Properties predicted by machine learning

Formula  Symmetry  System  Theory  Remark  Result
Ti2PO10  #18  vacancy on the Ti sublattice  ML-r²SCAN+rVV10 with HSE06 band edges  further charges may be stable  transition level above valence band (0/-1) 1.4 eV
Mo2NdPrN6 (011)  #11  -  ML-r²SCAN  4f levels left out  ionization potential 5.4 eV
Sr2Ge2Si  C2/m  -  ML-r²SCAN  -  formation energy -0.6 eV/atom
C2/m Ti8Se3(20-1) on a P6_3mc BeO(10-10) substrate  -  -  ML-r²SCAN+rVV10  this method failed a lab check  work of separation 1.2 J/m²
ZrLu2N3  #164  -  ML-r²SCAN  -  formation energy -2.0 eV/atom
Cs4Co3F12  C2/m  -  ML-r²SCAN+U  -  formation energy -2.6 eV/atom
a-Nb–Ge (85 at.% Nb and 15 at.% Ge)  -  -  ML-r²SCAN+rVV10  a learned potential made the glass  Young's modulus 126 GPa
Ga2Zn6TaMg2Hf4  #217  -  ML-r²SCAN  -  plasma frequency 2.9 eV